According to ML-r2SCAN with HSE06 band edges, Zr on Sc's site in ScTaO4 in Pnc2 (remark: further charges may be stable) has a (-/0) CTL above the VBM of 5.09 eV.
At the ML-HSE06 level, As on Se's site in MgZn3Se4 in I-42m (remark: further charges may be stable) shows a (-/0) CTL above the VBM of 0.91 eV.